# ML estimates for real and hypothetical materials

Calculations on amorphous SiO2/HfO2 with an oxide layer of 50% Cs and 50% Mg, at 10.9×10¹⁴ cations/cm² with ML-r2SCAN (remark: a learned potential made the glass; this method failed a lab check; the HfO2 is largely crystalline) yield a gate threshold voltage shift of -1.38 V. Calculations on the amorphous SiO₂/HfO₂ interface modified by an oxide layer of 75 at.% Ca and 25 at.% Li on a cation basis with ML-r2SCAN (remark: a learned potential made the glass; this method failed a lab check; the HfO2 is largely crystalline) yield a gate threshold voltage shift of -0.87 V.